Output of a DFT surrogate for materials that may not exist (not first-principles results):

* orthorhombic MnAg<sub>2</sub>H<sub>28</sub>C<sub>30</sub>O<sub>7</sub> [#43]: ML-r2SCAN+rVV10 average electron effective mass 6.2 m0
* orthorhombic Ba<sub>2</sub>In<sub>2</sub>O<sub>5</sub> [#25]: ML-DFT (r2SCAN) (remark: without LO-TO splitting) highest optical phonon frequency at Γ 652 cm⁻¹